Properties predicted by machine learning for materials that may not exist (not calculations)

With ML-r2SCAN with HSE06 band edges, we obtain for a strontium monovacancy in SrAgP in P6₃/mmc, #194 (under the most favorable growth conditions for the defect) (remark: further charges may be stable) a midgap formation energy of 0.3 eV.
With ML-r2SCAN+rVV10, we obtain for K₂Ba₂SrO₄ in P3̄m1, #164 a modulus of rigidity of 23 GPa.
With ML-r2SCAN, we obtain for Si–Zr–B–O glass (23.7 at.% Si, 6.8 at.% Zr, 3.4 at.% B and 66.1 at.% O) (remark: a learned potential made the glass) a dielectric constant κ (static) of 5.6.
Calculations on Mg2Er on 6H-SiC(0001) with ML-r2SCAN yield an areal energy density of the interface of 0.9 J/m^2.
With ML-r2SCAN, we obtain for amorphous SiO₂/HfO₂ with a mixed-oxide dipole layer (50% Pb, 50% Ta, 10.9×10¹⁴ cations/cm²) (remark: a learned potential made the glass; this method failed a lab check; the HfO2 is largely crystalline) a ΔV_T of -0.52 V.
Calculations on the (110) surface of BaIn2Se3S in Ama2 with ML-r2SCAN yield an ionization potential (IP) of 6.2 eV.
Calculations on L21 Co₂MnAl (111) with ML-r2SCAN yield an E_surf of 2.7 J/m^2.
Calculations on Zn₂₁Fe₇Ge₂W₂ in C222₁, #20 with ML-r2SCAN yield a modulus of rigidity of 55 GPa.
Calculations on V on Hf's site in HfS2 in P21/c (in the growth that favours it most) with ML-r2SCAN+rVV10 with HSE06 band edges (remark: further charges may be stable) yield a midgap formation energy of 0.9 eV.
With ML-r2SCAN, we obtain for Nb₅N₄ in Cm, #8 a bulk modulus K of 292 GPa.
Calculations on Ba₆Si₂O (011) in P2₁/c, #14 with an ML model of the study of adsorption in HSE06 (starting from r2SCAN's structures) yield a S adsorption energy (HSE06) of -2.9 eV.
Calculations on the interface of BaSnO₃ with Ba₀.₅Sr₀.₅Hf₀.₂₅Ti₀.₇₅O₃, pseudomorphic on SrHfO₃(001) with an ML model of a dielectric-dependent hybrid with spin–orbit coupling (remark: this method failed a lab check) yield a conduction band offset ΔE_c (positive if lower in BaSnO₃) of 0.8 eV.
With ML-HSE06, we obtain for UO2(TeO3) in P21/m a predicted band gap of 3.7 eV.
Calculations on glassy As<sub>28</sub>Ga<sub>10</sub>S<sub>62</sub> with ML-HSE06 (remark: a learned potential made the glass) yield a predicted E_g (without band tails) of 2.4 eV.
With ML-r2SCAN+rVV10 with HSE06 band edges, we obtain for L12 ScRh₃(110) on a tetragonal AgGaS₂(101) substrate (remark: this method failed a lab check) a Schottky barrier to the conduction band of 0.9 eV.
With ML-r2SCAN+rVV10, we obtain for P42/mnm TiO2(110) on Pm-3m BaSnO3(110) (remark: this method failed a lab check) a work of separation W_sep of 1.4 J/m^2.
Calculations on LuSBr in Pmmn, #59 with ML-r2SCAN+rVV10 (remark: without LO-TO splitting) yield a highest-frequency Γ mode without LO–TO splitting of 309 1/cm.
Calculations on Ra₃Ti₃Zn₅O₁₄ in P1̄, #2 with ML-r2SCAN yield a hole effective mass of 7 m_0.
Calculations on Sc₂Ge₂SbTe in P2₁/m, #11 with ML-HSE06 yield a predicted band gap of 0.0 eV.
Calculations on SrNbF7 in P21/m with ML-r2SCAN yield an electronic part of the relative permittivity at the r²SCAN level of 2.5.
With ML-r2SCAN, we obtain for a neutral platinum monovacancy in Mg₇Pt₉ in P4/mmm, #123 (μ_Pt at the Pt-rich limit) an E_f of 1.0 eV.
With ML-r2SCAN+rVV10, we obtain for B–K–Si–O glass (24.5 at.% B, 9.7 at.% K, 8 at.% Si and 57.7 at.% O) (remark: a learned potential made the glass) a mass density ρ_m of 2.1 g/cm³.
With ML-r2SCAN+rVV10, we obtain for SiAsSe glass (atomic ratio Si:As:Se = 5:8:87) (remark: a learned potential made the glass) a formation energy relative to the pure elements of 0.0 eV/atom.
With ML-r2SCAN, we obtain for Ni2Si on Cd2SeTe(110) an areal energy density of the interface of 1.5 J/m^2.